# Estimates from a network trained on simulations for materials that may not exist (not simulated directly)

We ran ML-HSE06 hybrid DFT on Cr3 Cu2 Gd1 Na1 P14 (Pmm2) and found that its estimated band-gap energy is 0.00 eV.
When Ba1 Mg3 O12 P2 S1 (P-3) is calculated with ML-HSE06 hybrid DFT, the estimated band-gap energy is 7.07 eV.
We ran ML-HSE06 hybrid DFT on Ca1 Lu2 S6 Se24 Ti3 Zr10 (C2/c) and found that its estimated band-gap energy is 1.18 eV.
When Mo4 O12 Y1 (Im-3m) is calculated with ML-HSE06 hybrid DFT, the estimated band-gap energy is 0.00 eV.
We ran ML-HSE06 hybrid DFT on C2 Ca1 O6 Sn1 (R-3) and found that its estimated band-gap energy is 4.82 eV.
We ran ML-HSE06 hybrid DFT on C19H13ClF2N2O2 (P-1) and found that its estimated band-gap energy is 3.48 eV.
We ran ML-HSE06 hybrid DFT on B2 Hf1 Mn1 O6 (I-4m2) and found that its estimated band-gap energy is 5.05 eV.
When TlP3O8 (C2/c) is calculated with ML-HSE06 hybrid DFT, the estimated band-gap energy is 6.11 eV.
When Ga4 O9 Sb2 (Pbam) is calculated with ML-G0W0 with spin-orbit coupling, the estimated band-gap energy is 4.83 eV.
When Ni1 O9 Se1 Te3 (Fd-3m) is calculated with ML-HSE06 hybrid DFT, the estimated band-gap energy is 3.26 eV.
We ran ML-HSE06 hybrid DFT on Tl2Mn(CrO4)2·6H2O (P2_1/c) and found that its estimated band-gap energy is 3.28 eV.
When BaYTaO5 (C2/c) is calculated with ML-HSE06 hybrid DFT, the estimated band-gap energy is 5.08 eV.
We ran ML-HSE06 hybrid DFT on Hg1 K2 S8 Zr3 (R3m) and found that its estimated band-gap energy is 1.87 eV.
We ran ML-HSE06 hybrid DFT on Al1 N1 O1 Zn1 (P4_2/m) and found that its estimated band-gap energy is 3.57 eV.
We ran ML-G0W0 with spin-orbit coupling on As3 Ca1 F15 (P2_12_12_1) and found that its estimated band-gap energy is 10.19 eV.
When Cs6 K2 Sn2 Te11 (P-62m) is calculated with ML-HSE06 hybrid DFT, the estimated band-gap energy is 1.37 eV.